Crystal	Space group	Theory	Remark	Ionization potential (IP) [eV]
Ag1 Dy1 Se2(100) surface	P212121, orthorhombic	ML-r2SCAN meta-GGA	4f levels left out	5.83